crystal  symmetry  system  theory  remark  result
scandium manganese gallium sulfide (ScMn3Ga2S8)  Fd-3m, No. 227  -  ML-r2SCAN  -  predicted energy band gap 0.00 eV
β-Al1.25In0.25Ga0.5O3/β-Al1.5In0.25Ga0.25O3 heterojunction (substrate: β-In0.25Ga1.75O3(−201))  -  -  an ML model of a dielectric-dependent hybrid + spin-orbit coupling  this method failed a lab check  Ec(β-Al1.5In0.25Ga0.25O3) - Ec(β-Al1.25In0.25Ga0.5O3) 0.23 eV
ZrRu in contact with CdS(000-1)  -  -  ML-r2SCAN  -  areal energy density of the interface -0.16 J/m^2
intermetallic Zr2TaFe  P4/mmm, No. 123  -  ML-r2SCAN  -  unscreened plasma frequency 4.61 eV
intermetallic Mg2Pt3Al5  Cmc21, No. 36  -  ML-PBEsol  -  resistivity ρ at 300 K 21.9 μΩ-cm
magnesium manganese tungsten nitride (Mg2MnWN4)  P-1, No. 2  -  ML-r2SCAN  -  heat of formation -0.85 eV per atom
V8MoGa2Sn  P42/mmc  (210) surface  ML-r2SCAN  -  γ_surf 2.21 J/m^2
CaY2HfSe6  P21/c  (001) surface  ML-r²SCAN+rVV10  -  VBM depth below vacuum 5.28 eV